ML estimates (not first-principles results)

compound, functional, result
tetragonal Ni₃P(110)/orthorhombic Cu₃Sn(100), ML-r2SCAN+rVV10, contact potential difference Φ(Ni₃P) − Φ(Cu₃Sn) 0.19 eV
pyrite-type PdSb₂(100)/hexagonal Mg(0001), ML-r2SCAN+rVV10, contact potential difference Φ(PdSb₂) − Φ(Mg) 0.80 eV
"α-Al(110)/face-centered cubic Pt(100), fit 4", ML-r2SCAN+rVV10, contact potential difference Φ(Al) − Φ(Pt) -1.63 eV
"I-43d Y2C3(110) on P63/mmc Dy(0001), fit 2", ML-r2SCAN+rVV10, contact potential difference Φ(Y₂C₃) − Φ(Dy) -0.43 eV
tetragonal Fe₂B(211)/orthorhombic CaTi₂O₄(001), ML-r2SCAN+rVV10, contact potential difference Φ(Fe₂B) − Φ(CaTi₂O₄) 2.19 eV
tetragonal Hf₃Si₂(100)/cubic Fe(110), ML-r2SCAN+rVV10, contact potential difference Φ(Hf₃Si₂) − Φ(Fe) -1.42 eV
TiSi₂(010) (Cmcm)/trigonal Ti₃O(0001), ML-r2SCAN+rVV10, contact potential difference Φ(TiSi₂) − Φ(Ti₃O) 0.61 eV
hexagonal Mg(0001)/fcc Cu(100), ML-r2SCAN+rVV10, contact potential difference Φ(Mg) − Φ(Cu) -0.74 eV